Estimates, from a fitted model

Meanwhile, the ML-estimated longitudinal velocity of MnCuSn is 4.25 km·s⁻¹.